crystal, symmetry, case, functional, remark, result
Li3Dy3Ni3AsAu, Cmmm, -, ML-DFT-r2SCAN, -, formation energy from the elements -0.61 eV/atom
NaCaSiO3(OH), P21, H vacancy, ML-DD-RSH-CAM, further charges may be stable, transition level ε(+1/0) measured from the VBM 2.30 eV
Sr2Ag9Pd, P4/mmm, -, ML-DFT-r2SCAN, -, incompressibility 69 GPa
silicon scandium titanium oxynitride glass (Si0.58Sc0.37Ti0.05O1.507N0.205), -, -, ML-DFT-r2SCAN, a learned potential made the glass, predicted electronic band gap taking tail states into account 3.02 eV
junction between GaAs and InxAl1−xP (x = 0.9375) (substrate: GaAs(110)), -, -, ML-HSE06 + spin-orbit coupling, this method failed a lab check, CBM of In0.9375Al0.0625P relative to GaAs -0.03 eV
TiW on amorphous Al2O3 with 7 O/nm² between them, -, -, ML-DFT-r2SCAN, a learned potential made the glass; this method failed a lab check, gate electrode EWF 4.12 eV
Al3Ag2Tb, P6/mmm, (10-10) slab, ML-DFT-r2SCAN, -, adsorption energy E_ads of S at the r2SCAN level -2.78 eV
HfRaSe3, Pnma, "selenium interstitial migration, path: the easiest", ML-HSE06 on a learned potential's paths, -, migration barrier 0.29 eV
Sn2TiU3K4Se12, C2/m, -, ML-DFT-HSE06, -, predicted VBM–CBM gap 1.17 eV
Fm-3m Ag(111) on Pnnm FeP2(010), -, -, ML-r²SCAN+rVV10, this method failed a lab check, work of separation W_sep 1.63 J/m^2
amorphous Al57Sr43 oxynitride with 26% N, -, -, ML-r²SCAN+rVV10, a learned potential made the glass, formation energy per atom -2.69 eV/atom
Mg15Ga2Co6Ge3Pd9, R-3m, -, ML-DFT-r2SCAN, -, shear modulus G 49 GPa
Hf0.42Al0.36Ta0.22Ox glass, -, -, ML-r²SCAN+rVV10, a learned potential made the glass, formation energy per atom -3.39 eV/atom
SnZnK2O4, Pc, (010) slab, ML-DFT-r2SCAN, -, VBM depth below vacuum 4.71 eV
Al0.46Sc0.4Si0.14Ox glass, -, -, ML-DFT-r2SCAN, a learned potential made the glass, predicted electronic band gap taking tail states into account 4.22 eV
SnNiCuAgO4, P-1, -, ML-r²SCAN and HSE06, -, static dielectric constant 8.9
single-layer GeSe/PdBi2 interface, -, -, ML-r²SCAN+rVV10 with HSE06 band edges, this method failed a lab check, Schottky barrier to the conduction band 0.73 eV
RbCF, C2/m, -, ML-DFT-HSE06, -, predicted VBM–CBM gap 5.04 eV
Cs2SnGeTe4Pb4, Pm-3m, -, ML-r²SCAN+rVV10, -, hole effective mass 0.129 m_e
Ag (001) on an andalusite-structured Al2SiO5 (101) substrate, -, -, ML-r²SCAN+rVV10, this method failed a lab check, work of separation W_sep 0.60 J/m^2
SiHfOx glass (Si:Hf = 91:9), -, -, ML-r²SCAN with HSE06's shift, a learned potential made the glass; this method failed a lab check, predicted optical band gap Eg from the Tauc plot 6.77 eV
Zn3Au2Ca3, P31m, -, ML-DFT-r2SCAN, -, predicted VBM–CBM gap 0.00 eV
single-layer Sb2Te3/CoSi2 (110) interface, -, -, ML-r²SCAN+rVV10 with HSE06 band edges, this method failed a lab check, Schottky barrier to the conduction band -0.12 eV
Bi2Mg3Sb, P63/mmc, (10-16) slab, ML-DFT-r2SCAN, -, work function 4.16 eV